Machine-learning estimates, not calculations

rock-salt niobium nitride (100) on a tetragonal V$_{3}$B$_{2}$(110) substrate / surrogate r2SCAN+rVV10 / work of separation W$_{sep}$: 3.84 J/m²
3C-Ag(110) on a cubic perovskite potassium magnesium hydride (110) substrate / surrogate r2SCAN+rVV10 (remark: this method failed a lab check: work of separation) / work of separation W$_{sep}$: 1.05 J/m²
orthorhombic Hf$_{3}$AlN(001) on a titanium dioxide (110) (P4$_{2}$/mnm) substrate / surrogate r2SCAN+rVV10 (remark: this method failed a lab check: work of separation) / work of separation W$_{sep}$: 2.5 J/m²
Fm-3m TbN(100) on P63/mmc LiNbO2(0001) / surrogate r2SCAN+rVV10 / work of separation W$_{sep}$: 1.04 J/m²
cubic aluminum arsenide (100) on a tetragonal lanthanum oxybromide (001) substrate / surrogate r2SCAN+rVV10 / work of separation W$_{sep}$: 0.51 J/m²
tetragonal MnIr(112) on a tetragonal Zr$_{5}$Te$_{4}$(110) substrate / surrogate r2SCAN+rVV10 / work of separation W$_{sep}$: 2.2 J/m²
Pn-3m Cu2O(110) on Cmc21 BaMgF4(010) / surrogate r2SCAN+rVV10 / work of separation W$_{sep}$: 0.83 J/m²
C-terminated antiperovskite-structured Ti$_{3}$AlC(001) covered by silver(001) / surrogate r2SCAN+rVV10 (remark: this method has passed no lab check, and failed one on pairs that react) / work of separation W$_{sep}$: 2.03 J/m²
Im-3m Mo(110) on I-43d Cu15Si4(110) / surrogate r2SCAN+rVV10 / work of separation W$_{sep}$: 4.05 J/m²
B1 terbium monotelluride (100) on a hexagonal LaZn$_{5}$(11-21) substrate / surrogate r2SCAN+rVV10 / work of separation W$_{sep}$: 1.22 J/m²
cubic Nb$_{3}$Al$_{2}$C(100) on a cubic tantalum carbide (100) substrate / surrogate r2SCAN+rVV10 / work of separation W$_{sep}$: 3.18 J/m²
Pm-3m TaIr3(100) on Fm-3m Ir(110) / surrogate r2SCAN+rVV10 / work of separation W$_{sep}$: 6.14 J/m²